Estimates for ideal, clean interfaces

formula  theory  remark  result
orthorhombic Mo₂C(101)/B20 PdGa(111) interface  ML-r2SCAN+rVV10  -  ideal work of separation (W_sep) 3.56 J/m²
cubic LaRh₂(100)/antiperovskite K₃OI(100) interface  ML-r2SCAN+rVV10  this method failed a lab check: work of separation  ideal work of separation (W_sep) 1.73 J/m²
cubic NaF(100)/tetragonal K₂MgH₄(001) interface  ML-r2SCAN+rVV10  -  ideal work of separation (W_sep) 0.3 J/m²
tetragonal TeO₂(100)/Ruddlesden-Popper Ba₂ZrS₄(001) interface  ML-r2SCAN+rVV10  -  ideal work of separation (W_sep) 0.7 J/m²
half-Heusler LiZnN(100)/hexagonal CdS(112̄0) interface  ML-r2SCAN+rVV10  -  ideal work of separation (W_sep) 0.67 J/m²
Pm-3m CoAl(100) on Fd-3m HfW2(111)  ML-r2SCAN+rVV10  -  ideal work of separation (W_sep) 5.92 J/m²
α-W(110)/orthorhombic GdAlO₃(110) interface  ML-r2SCAN+rVV10  this method failed a lab check: work of separation  ideal work of separation (W_sep) 1.86 J/m²
hexagonal La(0001)/monoclinic NbTe₂(201̄) interface  ML-r2SCAN+rVV10  -  ideal work of separation (W_sep) 2.12 J/m²
Pm-3m NbO(110) on I4/mcm Ta5Si3(110)  ML-r2SCAN+rVV10  -  ideal work of separation (W_sep) 2.61 J/m²
Cmcm NaAlF4(010) on R-3m BaSiF6(10-10)  ML-r2SCAN+rVV10  -  ideal work of separation (W_sep) 0.26 J/m²
hexagonal MgB₂(101̄0)/tetragonal TaO₂(101) interface  ML-r2SCAN+rVV10  -  ideal work of separation (W_sep) 3.12 J/m²
hexagonal NbSi₂(101̄0)/cubic HfPdSn(100) interface  ML-r2SCAN+rVV10  this method failed a lab check: work of separation  ideal work of separation (W_sep) 3.09 J/m²
tetragonal Nb₃B₂(110)/TiSi₂(010) (Fddd) interface  ML-r2SCAN+rVV10  -  ideal work of separation (W_sep) 3.52 J/m²
cubic TiC(100)/β-WP₂(021) interface  ML-r2SCAN+rVV10  -  ideal work of separation (W_sep) 1.63 J/m²
α-W(110)/rhombohedral SbI₃(101̄1) interface  ML-r2SCAN+rVV10  this method failed a lab check: work of separation  ideal work of separation (W_sep) 1.89 J/m²
orthorhombic RuSb₂(110)/cubic SrSe(100) interface  ML-r2SCAN+rVV10  -  ideal work of separation (W_sep) 0.38 J/m²
cubic ZnS(100)/B1 KI(100) interface  ML-r2SCAN+rVV10  -  ideal work of separation (W_sep) 0.33 J/m²
Ba(110) on SiC(110) (zinc blende structure)  ML-r2SCAN+rVV10  this method failed its lab check  separation work 2.03 J/m²
R-3m Ca2AsI(10-14) on Fm-3m NaI(100)  ML-r2SCAN+rVV10  -  ideal work of separation (W_sep) 0.62 J/m²
Pnma SrHfO3(010) on Fd-3m ZnRh2O4(110)  ML-r2SCAN+rVV10  -  ideal work of separation (W_sep) 1.92 J/m²
rutile RuO₂(100)/cubic ScPtSb(110) interface  ML-r2SCAN+rVV10  this method failed a lab check: work of separation  ideal work of separation (W_sep) 2.59 J/m²
cubic BaSnO₃(110)/cubic ZnSe(100) interface  ML-r2SCAN+rVV10  -  ideal work of separation (W_sep) 0.89 J/m²
bcc Nb(110)/cubic Li₂Te(111) interface  ML-r2SCAN+rVV10  this method failed a lab check: work of separation  ideal work of separation (W_sep) 0.88 J/m²
I4/mmm Y2BiO2(001) on I-42d CuBSe2(110)  ML-r2SCAN+rVV10  this method failed a lab check: work of separation  ideal work of separation (W_sep) 1.89 J/m²
hexagonal VP(101̄0)/cubic GeTe(111) interface  ML-r2SCAN+rVV10  this method failed a lab check: work of separation  ideal work of separation (W_sep) 0.81 J/m²
cubic TiC(100)/trigonal Ta₂C(0001) interface  ML-r2SCAN+rVV10  -  ideal work of separation (W_sep) 4.45 J/m²
P-6m2 WC(10-10) on Fd-3m LaMg2(100)  ML-r2SCAN+rVV10  -  ideal work of separation (W_sep) 3.31 J/m²
Ti(0001)/Pd₂Si(112̄1)  ML-r2SCAN+rVV10  this method has passed no lab check, and failed one on pairs that react  separation work 4.18 J/m²
cubic YZn(110)/orthorhombic Ti₃B₄(001) interface  ML-r2SCAN+rVV10  -  ideal work of separation (W_sep) 2.55 J/m²
monoclinic Co₂Al₉(001)/tetragonal NbP(101) interface  ML-r2SCAN+rVV10  -  ideal work of separation (W_sep) 3.18 J/m²
hexagonal NbB₂(0001)/D88 Ti₅Si₃(101̄0) interface  ML-r2SCAN+rVV10  -  ideal work of separation (W_sep) 5.23 J/m²
orthorhombic Ni₃B(001)/hexagonal Pd₂Si(101̄0) interface  ML-r2SCAN+rVV10  -  ideal work of separation (W_sep) 3.84 J/m²